Estimated by a model fitted to DFT

We ran estimated HSE06 on F on Ge's site next to S on Ge's site in diamond-cubic Ge in Fd-3m and found that its energy lowering upon pairing, F_Ge(+1) + S_Ge(0) → F_Ge–S_Ge(+1) is 2.42 eV.

When the S_O-Te_O complex in hexagonal GeO2 is calculated with estimated HSE06, the binding energy of the neutral pair is 0.44 eV.

When one P atom in place of a host O atom adjacent to the N-on-O substitution in alpha-SnO is calculated with surrogate HSE06, the complex binding energy, N_O(-1) + P_O(-1) + 2 h⁺ → N_O–P_O(0) is 0.59 eV.

We ran ML-estimated HSE06 on the first-neighbour pair formed by a single C atom replacing F and the W_Ca substitutional defect in CaF2 in Fm-3m and found that its binding energy (attraction positive) for C_F(+1) + W_Ca(+2) → C_F–W_Ca(+3) is 0.92 eV.

We ran estimated HSE06 on the nearest-neighbour configuration of an extra Cu atom between lattice sites and S on the O sublattice in α-Al2O3 in R-3c and found that its binding energy when E_F lies at mid-gap is 0.58 eV.

We ran ML-HSE06 on a nearest-neighbor pair of sulfur replacing a carbon atom and boron in place of one carbon atom in 3C-SiC and found that its neutral complex dissociation energy is 2.51 eV.

We ran ML-predicted HSE06 on S substituting for N with substitutional Nb on the Ga site as its nearest neighbour in hexagonal GaN and found that its defect-pair binding energy for Nb_Ga(0) + S_N(+1) → Nb_Ga–S_N(+1) is 0.38 eV.

When Hf on Sr's site next to In on Ti's site in tetragonal SrTiO3 in I4/mcm is calculated with ML-HSE06, the binding energy (Fermi level at mid-gap) is 0.09 eV.

We ran estimated HSE06 on a nearest-neighbor pair of phosphorus at an arsenic site and a cadmium atom occupying a boron site in cubic BAs and found that its binding energy for Cd_B(-1) + P_As(0) → Cd_B–P_As(-1) is 0.39 eV.

We ran ML-predicted HSE06 on the Ge_Ga-Si_As pair in zinc-blende GaAs and found that its binding energy with the Fermi level at mid-gap is 0.58 eV.

When Re on the Zr sublattice next to interstitial O in monoclinic ZrO2 in P21/c is calculated with estimated HSE06, the binding energy at E_F = the conduction band's bottom is -0.56 eV.

We ran estimated HSE06 on a Sb atom occupying a Si site next to a H interstitial in zinc-blende SiGe (an ordered alloy) and found that its defect-pair binding energy for Sb_Si(+1) + H_i(+1) → Sb_Si–H_i(+2) is -0.32 eV.

We ran ML-predicted HSE06 on Be on Hf's site next to Lu on Hf's site in monoclinic HfO2 in P21/c and found that its charge-conserving binding energy for Be_Hf(0) + Lu_Hf(-1) → Be_Hf–Lu_Hf(-1) is 0.8 eV.

When the Mn_Al-Zr_Al pair in wurtzite AlN is calculated with surrogate HSE06, the defect-pair binding energy for Mn_Al(+1) + Zr_Al(+1) → Mn_Al–Zr_Al(+2) is -0.34 eV.

When the nearest-neighbour configuration of one Mg atom in place of a host Ga atom and the P-on-Sb substitution in zinc-blende GaSb is calculated with ML-predicted HSE06, the binding energy with the Fermi level at the conduction band's bottom is 0.41 eV.

When the nearest-neighbour pair of Cl on the O sublattice and Te on the O sublattice in wurtzite ZnO in P63mc is calculated with surrogate HSE06, the stabilization energy of the pair in Cl_O(+1) + Te_O(+1) → Cl_O–Te_O(+2) is -0.22 eV.